HgCrSeO6 (C2, #5), (20-1)-oriented surface by ML-r2SCAN meta-GGA → ionization energy 6.69 eV
SrIrO3 (Pnma, #62), (210)-oriented surface by ML-r2SCAN meta-GGA → ionization energy 4.72 eV
CaMg4S5 (C2/m, #12), (131)-oriented surface by ML-r2SCAN meta-GGA → ionization energy 5.45 eV
Cs10Rb2TiSi5Sn3S4 (P21/m, #11), (110)-oriented surface by ML-r²SCAN+rVV10 → ionization energy 2.04 eV
ZnSiTeO6 (P1, #1), (011)-oriented surface by ML-r²SCAN+U → ionization energy 7.90 eV
CsBa2SnO4F (I4/mcm, #140), (100)-oriented surface by ML-r2SCAN meta-GGA → ionization energy 3.95 eV
Ca3BeO4 (I-4, #82), (100)-oriented surface by ML-r²SCAN+rVV10 → ionization energy 4.07 eV
Mg2TeSe (P-4m2, #115), (112)-oriented surface by ML-r2SCAN meta-GGA → ionization energy 6.10 eV
Si6Se5 (C2/m), (10-1) surface by ML-r²SCAN+rVV10 → ionization energy 5.08 eV
Na2AgF4 (C2/c, #15), (001)-oriented surface by ML-r2SCAN meta-GGA → ionization energy 6.35 eV
zinc metasilicate (C2/m, #12), (10-2)-oriented surface by ML-DFT (PBEsol) → ionization energy 7.15 eV
NaTaN2 (P41212), (001) surface by ML-r2SCAN meta-GGA → ionization energy 3.94 eV